# A fitted model's guesses

crystal & space group & method & surface energy [J/m²] \\
\hline
(11-20)-oriented SrBiPt2 surface & P-6m2 & ML-r2SCAN+rVV10 & 0.99 \\